A fitted model's guesses for materials that may not exist:

ML-r²SCAN with HSE06 band edges run on Cd₅OS₄ (space group I-4m2), point defect N(S), in the growth that favours it most (remark: further charges may be stable) finished: E_form (EF at midgap) = 3.27 eV
an ML model of the study of a defect (r²SCAN, against HSE06's band edges) run on gallium aluminum phosphide GaAl₂P₃ (space group Cc), point defect Co(Ga) (remark: further charges may be stable) finished: defect formation energy E_f (EF at midgap, most favorable chemical potentials) = 1.50 eV
ML-r²SCAN+rVV10 with HSE06 band edges run on calcium magnesium telluride Ca₅MgTe₆ (space group C2/m), point defect Nd(Ca), in the growth that favours it most (remark: further charges may be stable) finished: E_form (EF at midgap) = -0.36 eV
an ML model of the study of a defect (r²SCAN, against HSE06's band edges) run on CaZrO3 (space group Pnma), interstitial Na (remark: further charges may be stable) finished: defect formation energy E_f (EF at midgap, most favorable chemical potentials) = 1.22 eV
ML-r²SCAN with HSE06 band edges run on strontium actinium tantalum oxide SrAc₂Ta₂O₉ (space group Cmc2₁), point defect Ac(Ta), in the growth that favours it most (remark: further charges may be stable) finished: E_form (EF at midgap) = 1.97 eV
an ML model of the study of a defect (r²SCAN, against HSE06's band edges) run on Ca2HfO4 (space group Pbam), Sb on Hf's site (remark: further charges may be stable) finished: defect formation energy E_f (EF at midgap, most favorable chemical potentials) = 0.08 eV
ML-r²SCAN with HSE06 band edges run on La2Si2O7 (space group P-1), N on O's site, in the growth that favours it most (remark: further charges may be stable) finished: E_form (EF at midgap) = 0.86 eV
ML-r²SCAN with HSE06 band edges run on monoclinic CuInW2O8 (space group C2/c), dysprosium-on-copper substitution, in the growth environment that most promotes this defect (remark: further charges may be stable) finished: E_form (EF at midgap) = 2.05 eV
ML-r²SCAN with HSE06 band edges run on BiLaO₂S (space group P3m1), point defect Bi(La), in the growth that favours it most (remark: further charges may be stable) finished: E_form (EF at midgap) = 0.16 eV
ML-r²SCAN+rVV10 with HSE06 band edges run on N2OTe2 (space group P4/nmm), interstitial O, in the growth that favours it most (remark: further charges may be stable) finished: E_form (EF at midgap) = 1.15 eV
ML-r²SCAN+rVV10 with HSE06 band edges run on indium arsenide InAs (space group F-43m), point defect Hᵢ, in the growth that favours it most (remark: further charges may be stable) finished: E_form (EF at midgap) = 1.41 eV
ML-r²SCAN with HSE06 band edges run on Pb3Sr4O7 (space group Immm), Pb vacancy, in the growth that favours it most (remark: further charges may be stable) finished: E_form (EF at midgap) = 0.47 eV
ML-r²SCAN+rVV10 with HSE06 band edges run on In₄CdAs₄S (space group R3m), point defect N(S), in the growth that favours it most (remark: further charges may be stable) finished: E_form (EF at midgap) = 2.19 eV
ML-r²SCAN with HSE06 band edges run on manganese indium chromium sulfide MnInCrS₄ (space group P4₁22), point defect F(S), in the growth that favours it most (remark: further charges may be stable) finished: E_form (EF at midgap) = 0.79 eV
an ML model of the study of a defect (r²SCAN+rVV10, against HSE06's band edges) run on MgBa4Se5 (space group I-4m2), interstitial H (remark: further charges may be stable) finished: defect formation energy E_f (EF at midgap, most favorable chemical potentials) = 1.39 eV
ML-r²SCAN+rVV10 with HSE06 band edges run on zinc sulfide ZnS (space group F-43m), point defect Li(Zn), in the growth that favours it most (remark: further charges may be stable) finished: E_form (EF at midgap) = -0.18 eV
ML-r²SCAN with HSE06 band edges run on ordered Ga₀.₅Al₁.₅O₃ (space group R-3), point defect Fe(Al), in the growth that favours it most (remark: further charges may be stable) finished: E_form (EF at midgap) = 0.63 eV
ML-r²SCAN+rVV10 with HSE06 band edges run on ZnLi₂GeTe₄ (space group I-4), point defect Ge(Zn), in the growth that favours it most (remark: further charges may be stable) finished: E_form (EF at midgap) = 0.84 eV
ML-r²SCAN+rVV10 with HSE06 band edges run on Cd₂AsCl₂ (space group P2₁/c), point defect Bᵢ, in the growth that favours it most (remark: further charges may be stable) finished: E_form (EF at midgap) = 3.17 eV
ML-r²SCAN+rVV10 with HSE06 band edges run on As₂Se₃ (space group P2₁/c), point defect Sb(Se), in the growth that favours it most (remark: further charges may be stable) finished: E_form (EF at midgap) = 1.18 eV
an ML model of the study of a defect (r²SCAN, against HSE06's band edges) run on CdGeAs₂ (space group I-42d), point defect Clᵢ (remark: further charges may be stable) finished: defect formation energy E_f (EF at midgap, most favorable chemical potentials) = 2.56 eV
ML-r²SCAN with HSE06 band edges run on orthorhombic PbGe2O5 (space group Pbam), samarium-on-lead substitution, in the growth environment that most promotes this defect (remark: further charges may be stable) finished: E_form (EF at midgap) = -0.09 eV
an ML model of the study of a defect (r²SCAN+rVV10, against HSE06's band edges, with one trapped carrier's self-interaction removed) run on copper indium sulfide CuInS₂ (space group P-4m2), point defect Ge(Cu) (remark: further charges may be stable) finished: defect formation energy E_f (EF at midgap, most favorable chemical potentials) = 1.16 eV
ML-r²SCAN with HSE06 band edges run on P₂O₅ (space group Fdd2), point defect F(O), in the growth that favours it most (remark: further charges may be stable) finished: E_form (EF at midgap) = 0.77 eV
an ML model of the study of a defect (r²SCAN, against HSE06's band edges) run on zinc hafnium oxide ZnHfO₃ (space group P2₁), point defect N(O) (remark: further charges may be stable) finished: defect formation energy E_f (EF at midgap, most favorable chemical potentials) = 2.21 eV
ML-r²SCAN+rVV10 with HSE06 band edges run on indium silver sulfide InAgS (space group Pnma), point defect Inᵢ, in the growth that favours it most (remark: further charges may be stable) finished: E_form (EF at midgap) = 1.72 eV
ML-r²SCAN with HSE06 band edges run on TiZr₃Ge₄O₁₂ (space group Pm), point defect F(O), in the growth that favours it most (remark: further charges may be stable) finished: E_form (EF at midgap) = 0.48 eV
an ML model of the study of a defect (r²SCAN+rVV10, against HSE06's band edges) run on silver mercury gallium sulfide AgHg₂GaS₄ (space group Cm), point defect Mg(Ga) (remark: further charges may be stable) finished: defect formation energy E_f (EF at midgap, most favorable chemical potentials) = 0.39 eV
ML-r²SCAN with HSE06 band edges run on Sr2Si (space group Pnma), Li on Sr's site, in the growth that favours it most (remark: further charges may be stable) finished: E_form (EF at midgap) = 0.70 eV
ML-r²SCAN with HSE06 band edges run on YPtSb (space group F-43m), Te on Sb's site, in the growth that favours it most (remark: further charges may be stable) finished: E_form (EF at midgap) = 0.75 eV
ML-r²SCAN with HSE06 band edges run on Y₄Dy₂Se₂S₄O₃ (space group C2/c), point defect F(Se), in the growth that favours it most (remark: further charges may be stable) finished: E_form (EF at midgap) = 0.32 eV
ML-r²SCAN with HSE06 band edges run on GaAl3N4 (space group Pm), Mg on Ga's site, in the growth that favours it most (remark: further charges may be stable) finished: E_form (EF at midgap) = 0.54 eV